Surrogate-model predictions

[estimated HSE06 hybrid DFT] monoclinic hafnium dioxide (P21/c, #14), N_O–P_O: binding energy of the complex for EF at midgap (energy cost of separating the pair) = 0.83 eV